These calculated values have been blurred a little, so none is exact.

At the approximate dielectric-dependent hybrid+SOC level, the electron barrier from the first layer into the second for BiGa0.75Lu0.25O3/NaTa0.75Sb0.25O3 on BiGa0.75Lu0.25O3(001) (remark: this method failed a lab check: barrier for electrons) is about 0.23 eV.
The approximate dielectric-dependent hybrid+SOC electron barrier from the first layer into the second for the junction between SrZrO₃ and BaHf₀.₇₅Sn₀.₂₅O₃, strained to BaHf₀.₇₅Sn₀.₂₅O₃ (001) (remark: this method failed a lab check: barrier for electrons) is 0.4 eV.
For Ge/Al0.5Ga0.5As0.9375P0.0625 on GaAs(110) (remark: this method failed a lab check: barrier for electrons), the electron barrier from the first layer into the second expected from approximate HSE06+SOC is 0.15 eV.
System: GaSb/In0.4375Ga0.5625As0.125Sb0.875 on GaSb(110); functional: approximate HSE06+SOC; electron barrier from the first layer into the second: -0.14 eV.
In approximate HSE06+SOC, the electron barrier from the first layer into the second associated with InAs0.875Sb0.125/In0.0625Ga0.9375Sb on InAs(110) is about 0.79 eV.
For reference, the approximate HSE06+SOC electron barrier from the first layer into the second for In0.0625Ga0.9375Sb/Al0.125Ga0.875Sb on In0.0625Ga0.9375Sb(001) is about 0.03 eV.
What does approximate HSE06+SOC give for the electron barrier from the first layer into the second of Hg0.6875Mg0.3125Se/ZnTe on CdSe(001)? about 1.8 eV.
The electron barrier from the first layer into the second that approximate HSE06+SOC assigns to the junction between ZnSSe (Se content 6.25%) and ZnSSe (Se content 25%), strained to ZnS₀.₉₃₇₅Se₀.₀₆₂₅ (001) is about -0.02 eV.
The approximate HSE06+SOC value of the electron barrier from the first layer into the second for the junction between Al₀.₂₅Ga₀.₇₅As₀.₇₅P₀.₂₅ and GaAs, strained to GaAs (001) is about -0.16 eV.
As for the junction between AlGaSb (Al content 25%) and AlGaSb (Al content 37.5%), strained to Al₀.₃₇₅Ga₀.₆₂₅Sb (001), the electron barrier from the first layer into the second with approximate HSE06+SOC comes out at about 0.07 eV.
For the electron barrier from the first layer into the second of Zn0.3125Mg0.6875S0.0625Se0.9375/Cd0.0625Mg0.9375S0.8125Te0.1875 on InP(001), approximate HSE06+SOC yields 0.24 eV.
